Machine-learning estimates, not calculations

- 4H-SiC, Bi on C's site next to Ge on Si's site: estimated HSE06 binding energy (positive if they attract) (Bi_C(-1) + Ge_Si(0) → Bi_C–Ge_Si(-1)) -0.03 eV
- beta-Ga2O3, Hf_Ga-Na_i complex: ML-HSE06 energy lowering upon pairing, Hf_Ga(+1) + Na_i(+1) → Hf_Ga–Na_i(+2) -0.34 eV
- C (Fd-3m), F_i interstitial beside Sn on the C site: surrogate HSE06 binding energy of the -1 complex 0.04 eV
- rock-salt MgO, nearest-neighbor pair of interstitial beryllium and a Ti_Mg substitution: surrogate HSE06 binding energy of the 0 complex 0.72 eV
- α-quartz SiO2, Sr substituting for Si next to a vacant O site: ML-HSE06 energy released by the reaction Sr_Si(0) + v_O(+2) → Sr_Si–v_O(+2) 4.19 eV
- 2H-MoS2, In on Mo's site next to Se on S's site: ML-HSE06 binding energy at E_F = the conduction band's bottom -0.04 eV
- zinc-blende InP (F-43m), Zn_In substitution beside a Hf_In substitution: estimated HSE06 binding energy evaluated at the valence band's top 0.3 eV
- HfZrO4 (Pc), C_Zr substitutional defect paired with the La-on-Hf substitution at nearest-neighbour distance, an ordered alloy: ML-HSE06 energy released by the reaction C_Zr(-2) + La_Hf(-1) → C_Zr–La_Hf(-3) 0.44 eV